Estimated by a model fitted to DFT

{"formula": "cubic K2PdCl6 (100) with a rhombohedral Ga2O3 (10-11) overlayer", "xc": "ML-predicted r2SCAN+rVV10", "interface separation energy [J/m2]": 0.3}
{"formula": "C2/m Ni3Sn4(20-1) on P-6m2 ZrTe(11-20)", "xc": "ML-predicted r2SCAN+rVV10", "interface separation energy [J/m2]": 2.1}